Machine-learning estimates, not calculations

crystal	space group	case	theory	remark	result
4H-SiC	P63mc	K on C's site next to Pt on C's site	ML-predicted HSE06	shallow levels aren't counted	transition level above valence band (+3/+2) 0.54 eV
wurtzite AlN	P63mc	Fe on Al's site next to Re on Al's site	surrogate HSE06	shallow levels aren't counted	transition level above valence band (-1/-2) 5.07 eV
monoclinic hafnium oxide	P21/c	nitrogen interstitial complexed with a lutetium-for-hafnium substitution	ML-HSE06	shallow levels aren't counted	transition level above valence band (+1/0) 2.24 eV
β-gallium oxide	-	vanadium interstitial complexed with a manganese-for-gallium substitution	surrogate HSE06	shallow levels aren't counted	transition level above valence band (+3/+2) 1.33 eV